Read every value below as a machine-learned estimate of what the stated method would give, not as a calculation or measurement. Some random noise has been added.

With exchange and correlation described by ML-HSE, the Eb (energy cost of separating the pair) for neutral defects for P on Hf's site next to P on O's site in monoclinic HfO2 (P21/c) is about 5.01 eV.
The value we adopt for the ML-HSE binding energy (positive if they attract) (between neutral defects) of an arsenic–bismuth defect pair (As_W–Bi_S) in tungstenite (tungsten disulfide) (P63/mmc) is about 0.6 eV.
The short answer is that the ML-HSE binding energy of the complex (positive means attraction) for neutral pair from neutral constituents for the rhenium–aluminum complex (Re(Ca)–Alᵢ) in cubic CaF₂ is 2.1 eV.
The ML-HSE functional places the pair binding energy (neutral defects, energy released on pairing) for the (Cr_{i}–Sb_{Zn}) defect complex in wurtzite zinc oxide (P63mc) at 1.6 eV.
Note on calcium on the Mo sublattice immediately neighbouring the Se vacancy in ML MoSe2: pair dissociation energy (energy needed to split the neutral pair into isolated neutral defects) with ML-HSE is 2.3 eV.
Applied to a Sc–Pt defect pair (Sc_Si–Pt_i) in alpha-quartz silicon(IV) oxide (P3_221, trigonal), ML-HSE gives the E_bind (neutral pair from neutral constituents, positive means attraction) as 6.6 eV.
With the ML-HSE functional, the association energy (energy cost of separating the pair) for neutral defects for F$_{\mathrm{Sb}}$–As$_{\mathrm{Sb}}$ in zinc-blende GaSb works out to 0.6 eV.
Using ML-HSE, we find that the binding energy (> 0 is attractive) for neutral pair from neutral constituents for a ruthenium interstitial adjacent to a sulfur atom occupying an oxygen lattice site (Ru(i)–S(O)) in anatase (TiO2) is about 0.52 eV.
For Si on O's site next to interstitial Au in monoclinic HfO2 (P21/c), we find the ML-HSE binding energy (positive if they attract) (between neutral defects) to be 2.0 eV.
We report the ML-HSE association energy (isolated defects minus complex) for neutral pair from neutral constituents for a defect pair of nitrogen on the sulfur site and carbon on the sulfur site (NS–CS) in 2H-MoS2 as 0.1 eV.
With exchange and correlation described by ML-HSE, the binding energy Eb (neutral pair from neutral constituents, positive means attraction) for a Nb interstitial defect next to a substitutional Y impurity at the W site (Nb_i–Y_W) in 2H-WS2 is about 2.6 eV.
The value we adopt for the ML-HSE complex binding energy for neutral pair from neutral constituents (energy cost of separating the pair) of the Zn-Te pair ($\mathrm{Zn_{i}}$–$\mathrm{Te_{N}}$) in AlN is 0.1 eV.
According to ML-HSE, the complex binding energy for neutral defects (energy cost of separating the pair) for an interstitial hydrogen atom complexed with an interstitial zinc atom (Hᵢ–Znᵢ) in GaSb-I equals 1.3 eV.
Question: For Si on O's site next to interstitial Cu in cubic Sc2O3 (Ia-3), what is the binding energy (positive if they attract) (between neutral defects) in ML-HSE? Answer: about 3.71 eV.
With exchange and correlation described by ML-HSE, the binding energy for a single copper atom replacing W immediately neighbouring a vacant Se site in ML WSe2 (remark: all defects neutral) is about 1.7 eV.
Evaluating the binding energy Eb for neutral pair from neutral constituents (> 0 is attractive) for the Ti-Na pair (Ti_{i}–Na_{Hf}) in ferroelectric orthorhombic HfO2 with ML-HSE gives about 8.17 eV.
